Calculated results with some random noise added

We ran approximate HSE06 on a F_i interstitial beside yttrium substituting for hafnium in monoclinic HfO2 (P21/c) (remark: Y_Hf–F_i(+1) can rearrange into a lower defect; Y_Hf–F_i(+1) is lower with its parts further apart; the host may rearrange around Y_Hf–F_i(+1); a lower state of Y_Hf–F_i(+1) may be missing; Y_Hf–F_i can rearrange into a lower defect; F_i(+1) can rearrange into a lower defect; F_i can rearrange into a lower defect) and found that its energy gain upon Y_Hf(0) + F_i(+1) → Y_Hf–F_i(+1) is 1.16 eV.